Estimates, from a fitted model

Columns: ML-estimated volume per atom V₀ [Å³]; ML-estimated thermal conductivity [W m⁻¹ K⁻¹]
RbHg4As3 = 26.9, 0.76
Cr0.42W0.18Mn0.6Zn0.6Co0.6Ni0.6O4 = 10.44, 2.62
Ce2TlNi2 (P4/mbm) = 21.8, 10.5
RbCuF3 = 14.40, 2.03
LaSbPd = 24.9, 1.75
Bi2NiF12 = 13.95, 1.62
Eu5Sn3 = 33.5, 1.43
ScSr3ErO6 = 15.18, 1.53
La2Mo2C3 = 16.50, 5.8
MgV = 17.51, 30.7
monoclinic Re2H6SrCN2O10 (P21/c, #14) = 12.18, 1.60
KNaCaO2 = 16.17, 3.61
V2H6C3O3 = 9.98, 3.63
ScB6H6C2Br6 = 17.39, 2.02
C8H4F4P2S = 12.81, 2.02
As3Pb5BrS12 = 25.1, 0.58